These calculated values have been blurred a little, so none is exact.

Note on a MoSSe/PdSe2 van der Waals heterostructure (remark: this method failed a lab check: barrier for holes): valence-band edge of PdSe2 above that of MoSSe with approximate r²SCAN+rVV10 with HSE06 band edges is about -0.4 eV.
For the valence-band edge of PtSe2 above that of Mo0.75W0.25S2 for a W0.25Mo0.75S2/PtSe2 van der Waals heterostructure (remark: this method failed a lab check: barrier for holes), the approximate r²SCAN+rVV10 with HSE06 band edges value is 0.4 eV.
The approximate r²SCAN+rVV10 with HSE06 band edges data give the valence-band edge of MoSeTe above that of Mo0.25W0.75S2 for a W0.75Mo0.25S2/MoSeTe van der Waals heterostructure (remark: this method failed a lab check: barrier for holes) as 0.88 eV.
The approximate r²SCAN+rVV10 with HSE06 band edges valence-band edge of PtTeSe above that of PtTeS for a PtTeS/PtTeSe van der Waals heterostructure (remark: this method failed a lab check: barrier for holes) is about 0.6 eV.
The approximate r²SCAN+rVV10 with HSE06 band edges data give the valence-band edge of MgAl2S4 above that of HfS2 for a HfS2/MgAl2S4 van der Waals heterostructure (remark: this method failed a lab check: barrier for holes) as about 0.90 eV.
With exchange and correlation described by approximate r²SCAN+rVV10 with HSE06 band edges, the valence-band edge of GaS above that of HfNCl for HfNCl on GaS (remark: this method failed a lab check: barrier for holes) is about 0.82 eV.
In this work, the valence-band edge of MgAl2Se4 above that of WSeTe for a WSeTe/MgAl2Se4 van der Waals heterostructure (remark: this method failed a lab check: barrier for holes) at the approximate r²SCAN+rVV10 with HSE06 band edges level is about -0.5 eV.
As for a BiClTe/phosphorene van der Waals heterostructure (remark: this method failed a lab check: barrier for holes), the valence-band edge of phosphorene above that of BiClTe with approximate r²SCAN+rVV10 with HSE06 band edges comes out at about -0.02 eV.
When a HfS2/GaS van der Waals heterostructure (remark: this method failed a lab check: barrier for holes) is treated with approximate r²SCAN+rVV10 with HSE06 band edges, the valence-band edge of GaS above that of HfS2 is about 0.02 eV.
